Machine-learning estimates, not calculations

formula, functional, work of interfacial separation [J/m^2]
MoSi2(110) on an In(001) substrate, surrogate r2SCAN+rVV10, 1.7